Estimates for ideal, clean interfaces

{"formula": "Pnma Cr3C(001) on Fm-3m NdS(100)", "xc": "ML-predicted r²SCAN+rVV10", "work of separation [J/m²]": 2.55}
{"formula": "Fm-3m K2Se(110) on R-3 BiI3(01-12)", "xc": "ML-predicted r²SCAN+rVV10", "work of separation [J/m²]": 0.62}
{"formula": "SrMg2As2(0001)/ZrSe2(0001) interface", "xc": "ML-predicted r²SCAN+rVV10", "work of separation [J/m²]": 0.51}
{"formula": "Tc(0001)/PtGe2(010) interface", "xc": "ML-predicted r²SCAN+rVV10", "work of separation [J/m²]": 3.13}
{"formula": "TaP(001)/TiAl3(112) interface", "xc": "ML-predicted r²SCAN+rVV10", "work of separation [J/m²]": 4.49}
{"formula": "Mo2GaC(10-12)/ZrSiO4(110) interface", "xc": "ML-predicted r²SCAN+rVV10", "remark": "this method failed a lab check: work of separation", "work of separation [J/m²]": 0.99}
{"formula": "Hf2Ge(101)/LaGa2(10-12) interface", "xc": "ML-predicted r²SCAN+rVV10", "work of separation [J/m²]": 2.18}
{"formula": "film of Al3Sc(111) on MgF2(101)", "xc": "ML-predicted r²SCAN+rVV10", "remark": "this method failed a lab check: a work of adhesion's change between two substrates", "work of separation [J/m²]": 0.78}
{"formula": "RuGe(100)/hexagonal CdS(11-20) interface", "xc": "ML-predicted r²SCAN+rVV10", "work of separation [J/m²]": 1.31}
{"formula": "Pbam Y4C5(100) on Pmn21 AgCu2PS4(010)", "xc": "ML-predicted r²SCAN+rVV10", "remark": "this method failed a lab check: work of separation", "work of separation [J/m²]": 1.67}
{"formula": "Im-3m V(110) on Fm-3m ScB12(100)", "xc": "ML-predicted r²SCAN+rVV10", "work of separation [J/m²]": 5.42}
{"formula": "Pnma Ca2Si(001) on Fm-3m LaN(100)", "xc": "ML-predicted r²SCAN+rVV10", "work of separation [J/m²]": 0.83}